{"formula": "Rb2NaInO3 (rubidium sodium indium oxide)", "sg": "Cmme, orthorhombic", "case": "(0 1 0) surface", "xc": "ML-r²SCAN+rVV10", "ionization potential [eV]": 2.90}
{"formula": "Al2Fe2GeO8", "sg": "Pnma, orthorhombic", "case": "(1 0 2) surface", "xc": "ML-r2SCAN", "ionization potential [eV]": 6.47}
{"formula": "AgGeBO4", "sg": "Cc, monoclinic", "case": "(0 1 0) surface", "xc": "ML-r2SCAN", "ionization potential [eV]": 6.40}
{"formula": "LaGd3Cr4W4O24", "sg": "Cm, monoclinic", "case": "(1 1 1) surface", "xc": "ML-r²SCAN+U", "ionization potential [eV]": 5.76}
{"formula": "Pt2ZrO6 (platinum zirconium oxide)", "sg": "Pbcn, orthorhombic", "case": "(3 1 0) surface", "xc": "ML-r²SCAN+U", "ionization potential [eV]": 6.11}
{"formula": "Na2ZnSiTe4", "sg": "I-42m", "case": "(001) surface", "xc": "ML-r²SCAN+rVV10", "ionization potential [eV]": 4.15}
{"formula": "NiBeO2 (nickel beryllium oxide)", "sg": "I-42d, tetragonal", "case": "(1 1 0) surface", "xc": "ML-r2SCAN", "ionization potential [eV]": 5.37}
{"formula": "Ca5SiSe3S4", "sg": "Cm, monoclinic", "case": "(0 0 1) surface", "xc": "ML-r²SCAN+rVV10", "ionization potential [eV]": 5.27}
{"formula": "NaInSeS", "sg": "R3m, rhombohedral", "case": "(11-20) surface", "xc": "ML-r²SCAN+D4", "ionization potential [eV]": 5.32}
{"formula": "AgAsSe4N2F12", "sg": "P2/c", "case": "(001) surface", "xc": "ML-r²SCAN+rVV10", "ionization potential [eV]": 7.43}
{"formula": "CsErMgTe3 (cesium erbium magnesium telluride)", "sg": "Cmcm, orthorhombic", "case": "(0 2 3) surface", "xc": "ML-r2SCAN", "remark": "4f levels left out", "ionization potential [eV]": 4.67}
{"formula": "W3SiO8", "sg": "P3221, trigonal", "case": "(20-21) surface", "xc": "ML-r2SCAN", "ionization potential [eV]": 5.26}
{"formula": "SrCa2N2", "sg": "P63/mmc", "case": "(10-14) surface", "xc": "ML-r2SCAN", "ionization potential [eV]": 2.16}
{"formula": "ZnIn4P4S", "sg": "R3m, rhombohedral", "case": "(11-20) surface", "xc": "ML-r²SCAN+rVV10", "ionization potential [eV]": 5.44}
{"formula": "Li2MoO4 (lithium molybdate)", "sg": "C2/c, monoclinic", "case": "(3 1 0) surface", "xc": "ML-r2SCAN", "ionization potential [eV]": 7.35}
{"formula": "AlNbO4 (aluminum niobate)", "sg": "Cmmm, orthorhombic", "case": "(0 1 0) surface", "xc": "ML-r2SCAN", "ionization potential [eV]": 7.43}
{"formula": "Ag2SiSe3", "sg": "Cmc21, orthorhombic", "case": "(1 0 0) surface", "xc": "ML-r²SCAN+rVV10", "ionization potential [eV]": 5.67}
{"formula": "LiBa3GeTe4Cl3", "sg": "P63, hexagonal", "case": "(10-10) surface", "xc": "ML-r2SCAN", "ionization potential [eV]": 4.76}
{"formula": "BiCuPtSe3 (bismuth copper platinum selenide)", "sg": "P212121, orthorhombic", "case": "(1 0 0) surface", "xc": "ML-r²SCAN+rVV10", "ionization potential [eV]": 4.86}
{"formula": "BaMg2B2N4", "sg": "C2/m, monoclinic", "case": "(2 0 -3) surface", "xc": "ML-r2SCAN", "ionization potential [eV]": 3.57}
{"formula": "MgP4O11 (magnesium ultraphosphate)", "sg": "P21/c, monoclinic", "case": "(1 0 -1) surface", "xc": "ML-r2SCAN", "ionization potential [eV]": 8.00}
{"formula": "LuNbO3", "sg": "P21", "case": "(001) surface", "xc": "ML-r2SCAN", "ionization potential [eV]": 3.57}
{"formula": "UAgBiWO8", "sg": "Pm, monoclinic", "case": "(0 0 1) surface", "xc": "ML-r2SCAN", "ionization potential [eV]": 6.64}
{"formula": "GaAlPoS2", "sg": "Cmc21", "case": "(010) surface", "xc": "ML-r2SCAN", "ionization potential [eV]": 5.68}